# Learned estimates of DFT results for real and hypothetical materials (not simulated directly)

* hexagonal Ba<sub>7</sub>Al<sub>2</sub>Se<sub>9</sub> in No. 174, 300 K: ML-r2SCAN meta-GGA lattice thermal conductivity κ<sub>pure</sub> of isotopically pure material 0.9 W/m·K